# Machine-learning estimates for materials that may not exist

ML-DFT-r2SCAN predicts that triclinic Hf5Sc15MnFe3Rh24 (space group P1, no. 1) has an intraband plasma frequency of 2.9 eV.

ML-r2SCAN+rVV10 gives trigonal CsScP2Se6 (space group P312, no. 149) a shear modulus G of 9 GPa.